Estimates for ideal, clean interfaces

Task: estimate the ML-estimated r2SCAN+rVV10 result for the rock salt-structured NbN (110)/V (110) interface (remark: this method has passed no lab check, and failed one on pairs that react).
Answer: work of separation 4.69 J/m²

Q: What does ML-estimated r2SCAN+rVV10 give for a rutile IrO2 (110)/hexagonal GaS (0001) stack (remark: this method failed a lab check: work of separation)?
A: The work of separation is 0.41 J/m².

Task: estimate the ML-estimated r2SCAN+rVV10 result for a tetragonal MoO2 (101)/hexagonal NbSi2 (0001) stack.
Answer: work of separation 2.55 J/m²

Task: estimate the ML-estimated r2SCAN+rVV10 result for a TiSi2 (010) (Cmcm)/α-Ta (100) stack.
Answer: work of separation 4.61 J/m²

Q: What does ML-estimated r2SCAN+rVV10 give for P6422 TaSi2(0001) on P-6m2 WN(0001)?
A: The work of separation is 6.13 J/m².

Task: estimate the ML-estimated r2SCAN+rVV10 result for a tetragonal MoSi2 (001)/tetragonal YB4 (001) stack.
Answer: work of separation 3.11 J/m²

Task: estimate the ML-estimated r2SCAN+rVV10 result for a hexagonal Ti (10-11)/β-Ta2N (0001) stack.
Answer: work of separation 6.16 J/m²

Task: estimate the ML-estimated r2SCAN+rVV10 result for the Ta-terminated 211 MAX-structured Ta2AlC (0001)/Cu3Au (111) interface (remark: this method has passed no lab check, and failed one on pairs that react).
Answer: work of separation 4.14 J/m²

Q: What does ML-estimated r2SCAN+rVV10 give for I4/mmm Sr4P2O(001) on P63mc CdSe(10-10)?
A: The work of separation is 0.99 J/m².

Task: estimate the ML-estimated r2SCAN+rVV10 result for an orthorhombic HfSi2 (021)/cubic RuAl (100) stack.
Answer: work of separation 5.86 J/m²

Task: estimate the ML-estimated r2SCAN+rVV10 result for I4/m Nb5Se4(100) on Fm-3m BaTe(100) (remark: this method failed a lab check: work of separation).
Answer: work of separation 0.22 J/m²

Q: What does ML-estimated r2SCAN+rVV10 give for P63mc MoN(11-20) on I41/amd BaCu2O2(100) (remark: this method failed a lab check: work of separation)?
A: The work of separation is 1.64 J/m².

Q: What does ML-estimated r2SCAN+rVV10 give for a hexagonal HfB2 (10-11)/orthorhombic VB (010) stack?
A: The work of separation is 5.3 J/m².

Q: What does ML-estimated r2SCAN+rVV10 give for a tetragonal BaNb7O9 (001)/tetragonal PdS (001) stack (remark: this method failed a lab check: work of separation)?
A: The work of separation is 1.51 J/m².

Task: estimate the ML-estimated r2SCAN+rVV10 result for Fm-3m LaMg3(110) on Fm-3m KBr(110) (remark: this method failed a lab check: work of separation).
Answer: work of separation 0.36 J/m²

Q: What does ML-estimated r2SCAN+rVV10 give for a CsCl-type ThTe (111)/cubic LaAlO3 (110) stack (remark: this method failed a lab check: work of separation)?
A: The work of separation is 1.76 J/m².